# Estimates from a network trained on simulations for real and hypothetical materials (not first-principles results)

rutile RuO2 (100)/P2O3 (0001) (R-3m) was studied in ML-r2SCAN+rVV10 (remark: this method failed a lab check), where its work of separation (WoS) equals 0.5 J/m^2.
wurtzite-stannite Cu2ZnSiS4 was studied in ML-DFT-r2SCAN, where its static k value equals 9.
Within ML-DFT-r2SCAN, TlAg16Zn7O32 (I-4) is found to have an estimated energy band gap of 0.0 eV.
SbSe(SeH) (Pmn21) was studied in ML-DFT-HSE06, where its estimated energy band gap equals 1.6 eV.
RbMgMnF6 (P-3) was studied in ML-r2SCAN+U+rVV10, where its estimated energy band gap equals 1.6 eV.
Within ML-DFT-r2SCAN, Rb2HPO4·2H2O (P21/c) (remark: without LO-TO splitting) is found to have a highest phonon wavenumber at q = 0 (without LO–TO splitting) of 3465 cm⁻¹.
Substitutional W on the Nb site (W_Nb) in Sr2GaNbO6 (I4/m) was studied in ML-DFT-HSE06 (remark: further charges may be stable), where its transition level ε(0/-) measured from the VBM equals 4.4 eV.
Within ML-r2SCAN+rVV10, orthorhombic SrCaSi (100)/rhombohedral ScCl3 (0001) (remark: this method failed a lab check) is found to have a work of separation (WoS) of 0.6 J/m^2.